1. Ga2KP3O9 [P-3m1]: ML-hybrid DFT (HSE06) high-frequency dielectric constant 2.77
2. monoclinic Zn2MnTe3 [Cc]: ML-DFT (r2SCAN) high-frequency dielectric constant 7.39
3. monoclinic Ac2CrO6 [C2/c]: ML-DFT (r2SCAN) high-frequency dielectric constant 4.29
4. orthorhombic NdOSe [Cmce]: ML-HSE06+D3 high-frequency dielectric constant 6.20
5. Zn2HfO4 [R-3m]: ML-hybrid DFT (HSE06) high-frequency dielectric constant 3.69
6. tetragonal Ag2PbF4 [I41/amd]: ML-r2SCAN and HSE06 high-frequency dielectric constant 3.19
7. orthorhombic Al2TeS4 [Pnna]: ML-DFT (r2SCAN) r2SCAN electronic dielectric constant 6.09
8. trigonal MgGa3Te4 [P-3m1]: ML-DFT (r2SCAN) r2SCAN electronic dielectric constant 7.98